Surrogate-model predictions

## polar orthorhombic hafnium oxide (space group No. 29), Si–Lu complex (Si_O–Lu_Hf)
ML-HSE results
binding energy of the complex for (Lu_Hf-Si_O)••••• from Lu_Hf′ + Si_O•••••• (positive = bound): 1.36 eV